Learned estimates of DFT results for real and hypothetical materials (not simulated directly):

| Formula | Space group | Functional | Remark | Estimated band gap [eV] |
|---|---|---|---|---|
| Ga2Zr2O7 | Fd-3m | ML-r²SCAN+rVV10 | - | 2.7 |
| LiGd4Pd7OF2 | I222 | ML-r²SCAN | - | 0.0 |
| Ti7MoN8 | P-43m | ML-r²SCAN | - | 0.0 |
| La2Pd | Pnma | ML-r²SCAN | - | 0.0 |
| Y5ZrSr3Se3 | Imm2 | ML-r²SCAN | - | 0.0 |
| TiZnIn10Ir4 | P4/mmm | ML-r²SCAN | - | 0.0 |
| Cr2FeGeN | Pmm2 | ML-r²SCAN | - | 0.0 |
| Zn3Ga2Al3 | Immm | ML-r²SCAN | - | 0.0 |
| Ta3Al4N9 | P-6m2 | ML-r²SCAN | - | 0.1 |
| Nb2PdSe4 | P-3m1 | ML-r²SCAN+rVV10 | - | 0.0 |
| La2Sc4Ga3Fe3Co2 | I4mm | ML-r²SCAN | - | 0.0 |
| RbYb(SO4)2 | P2/c | ML-r²SCANh | - | 2.5 |
| CoFe2Au | P4/mmm | ML-r²SCAN | - | 0.0 |
| LaCeNdS5 | P-3m1 | ML-r²SCAN | 4f levels left out | 1.1 |
| Ba2ScNi9 | R-3m | ML-r²SCAN | - | 0.0 |
| NiCrSe2 | P-4m2 | ML-r²SCAN+rVV10 | - | 0.0 |